Properties predicted by machine learning for real and hypothetical materials (not calculations).

Compound	Symmetry	Case	Functional	Remark	Result
Pna21 ZnSiN2(010) on P-3m1 Mg3Sb2(10-11)	-	-	ML-r2SCAN+rVV10	this method failed a lab check	ideal work of separation (W_sep) 1.2 J/m^2
Se4SnZn2	No. 82	Li substitutional on Zn (Li(Zn)), in the growth that favours it most	ML-r2SCAN+rVV10 with HSE06 band edges	further charges may be stable	defect formation energy at mid-gap 0.3 eV